Estimated by a model fitted to DFT

Crystal & Symmetry & Case & Functional & Result \\
\hline
wurtzite AlN & P63mc & Zr on Al's site next to interstitial O & ML-predicted hybrid DFT (HSE06) & binding energy of the complex (positive if bound) for E$_{F}$ = E$_{v}$ + E$_{g}$/2 1.41 eV \\
β-Ga$_{2}$O$_{3}$ & C2/m, No. 12 & Mg replacing Ga next to Re replacing Ga (MgGa–ReGa) & surrogate hybrid DFT (HSE06) & binding energy of the complex (positive if bound) for (Mg$_{Ga}$–Re$_{Ga}$)$^{0}$ from Mg$_{Ga}^{-1}$ + Re$_{Ga}^{+1}$ 0.47 eV \\
rutile GeO$_{2}$ & - & S replacing O next to Ta replacing Ge (SO–TaGe) & surrogate hybrid DFT (HSE06) & binding energy of the complex (positive if bound) for (S$_{O}$–Ta$_{Ge}$)$^{+1}$ from S$_{O}^{0}$ + Ta$_{Ge}^{+1}$ -0.22 eV \\
monoclinic ZrO$_{2}$ & P2$_{1}$/c, No. 14 & In replacing Zr next to Sc replacing Zr (InZr–ScZr) & surrogate hybrid DFT (HSE06) & binding energy of the complex (positive if bound) for Fermi level at the host's own trapped hole's level 0.61 eV \\
4H-SiC & P63mc & Cl on Si's site next to interstitial Na & surrogate hybrid DFT (HSE06) & binding energy of the complex (positive if bound) for (Cl$_{Si}$–Na$_{i}$)$^{0}$ from Cl$_{Si}^{-1}$ + Na$_{i}^{+1}$ 1.48 eV \\
diamond-cubic Ge & Fd-3m & Sn on Ge's site next to interstitial N & surrogate hybrid DFT (HSE06) & binding energy of the complex (positive if bound) for neutral defects 0.2 eV \\
HfZrO$_{4}$ & Pc, No. 7 & Se replacing O next to a missing O atom (SeO–VO), ordered arrangement of the alloy atoms & ML-hybrid DFT (HSE06) & binding energy of the complex (positive if bound) for Fermi level at the host's own trapped hole's level -0.98 eV \\
wurtzite GaN & P6$_{3}$mc, No. 186 & Hf replacing Ga next to an interstitial Be atom (Hf$_{Ga}$–Be$_{i}$) & ML-predicted hybrid DFT (HSE06) & binding energy of the complex (positive if bound) for E$_{F}$ = E$_{v}$ + E$_{g}$/2 -0.89 eV \\
molybdenite (MoS$_{2}$) & P6$_{3}$/mmc, No. 194 & Na replacing Mo next to O replacing S (NaMo–OS) & estimated hybrid DFT (HSE06) & binding energy of the complex (positive if bound) for (Na$_{Mo}$–O$_{S}$)$^{-1}$ from Na$_{Mo}^{-1}$ + O$_{S}^{0}$ 1.06 eV \\
zinc blende InP & - & As replacing In next to As replacing In (AsIn–AsIn) & surrogate hybrid DFT (HSE06) & binding energy of the complex (positive if bound) for p-type limit, E$_{F}$ = E$_{v}$ -0.91 eV \\
monoclinic HfO2 & P21/c & interstitial Hf next to interstitial Ni & surrogate hybrid DFT (HSE06) & binding energy of the complex (positive if bound) for (Hf$_{i}$–Ni$_{i}$)$^{-1}$ from Hf$_{i}^{-1}$ + Ni$_{i}^{0}$ 1 eV \\
zircon-type HfSiO$_{4}$ & - & Cl replacing O next to Mg replacing Si (ClO–MgSi) & estimated hybrid DFT (HSE06) & binding energy of the complex (positive if bound) for (Cl$_{O}$–Mg$_{Si}$)$^{-3}$ from Cl$_{O}^{-1}$ + Mg$_{Si}^{-2}$ -0.18 eV \\
zincite (ZnO) & - & As replacing O next to N replacing O (AsO–NO) & ML-estimated hybrid DFT (HSE06) & binding energy of the complex (positive if bound) for neutral defects 1 eV \\
cubic BAs & - & interstitial O atom next to an interstitial O atom (O$_{i}$–O$_{i}$) & ML-predicted hybrid DFT (HSE06) & binding energy of the complex (positive if bound) for E$_{F}$ = E$_{v}$ + E$_{g}$/2 0.62 eV \\
2H-WS$_{2}$ & P6$_{3}$/mmc, No. 194 & Se replacing S next to a missing S atom (SeS–VS) & ML-hybrid DFT (HSE06) & binding energy of the complex (positive if bound) for (Se$_{S}$–v$_{S}$)$^{0}$ from Se$_{S}^{0}$ + v$_{S}^{0}$ 0.02 eV \\
α-Al$_{2}$O$_{3}$ & - & Zn replacing Al next to an interstitial Cl atom (Zn$_{Al}$–Cl$_{i}$) & surrogate hybrid DFT (HSE06) & binding energy of the complex (positive if bound) for (Zn$_{Al}$–Cl$_{i}$)$^{-2}$ from Zn$_{Al}^{-1}$ + Cl$_{i}^{-1}$ 0.09 eV \\